Compound	Space group	Functional	Density-of-states mass of conduction electrons [m₀]
TeH10C3NF2	C2/m	ML-r2SCAN+rVV10	4.6
NaSc3Sb2O8	P-4n2	ML-r2SCAN+rVV10	1.08
CsPaNb2O8	P-3m1	ML-DFT-r2SCAN	9.1
FrCsNaUBr6	Cm	ML-r2SCAN+U+rVV10	1.65
tribarium tungstate	Fm-3m	ML-DFT-r2SCAN	1.45
PbFrClF2	P21/m	ML-r2SCAN+rVV10	1.16
LaTiN3	P1	ML-DFT-r2SCAN	2.25
Ba3In2F12	P4/mbm	ML-DFT-r2SCAN	0.61
K4Nb2OSe10	Pca21	ML-r2SCAN+rVV10	2.8
LiYSe2	R-3m	ML-r2SCAN+rVV10	1.18
ZnIn2RhF6	I4/mmm	ML-r2SCAN+U	1.69
Ag2MoO2F4	C2/m	ML-r2SCAN+rVV10	7.2
YAgSnS3	Pnma	ML-DFT-r2SCAN	1.45
TiMnRhGe	F-43m	ML-DFT-r2SCAN	2.8
CaZrF6	R-3	ML-DFT-r2SCAN	15.3
Ti7SnNb4O26	P2/m	ML-DFT-r2SCAN	1.93
FePoI6	P-1	ML-r2SCAN+U+rVV10	3.1
Ca2AlSbSe5	P21	ML-r2SCAN+rVV10	1.46
ZrNH	Pmmn	ML-r2SCAN+rVV10	0.93
LiTlMnCl4	P21/m	ML-r2SCAN+U+rVV10	2.00
Ac2O3	P-3m1	ML-DFT-r2SCAN	0.40
K2Y2BeGeSe7	I-4	ML-DFT-r2SCAN	1.45
Sr2Zr2In2W3O19	P1	ML-DFT-r2SCAN	9.8
YFeON	Pca21	ML-DFT-r2SCAN	3.3
C2H6N4S	P-1	ML-r2SCAN+rVV10	5.0
AgCuWTe4	I222	ML-r2SCAN+rVV10	1.68
Fr4HF3	Pm-3m	ML-r2SCAN+rVV10	0.72
Hg18H18N4NiO6	P-1	ML-r2SCAN+rVV10	0.73
Sr2YF7	P63/mmc	ML-DFT-r2SCAN	0.66
Fr2KYI6	Fm-3m	ML-r2SCAN+rVV10	4.3
BaCdGe8Te8Se2	P3m1	ML-DFT-r2SCAN	0.60
LaTaVO6	C2	ML-r2SCAN+U	8.7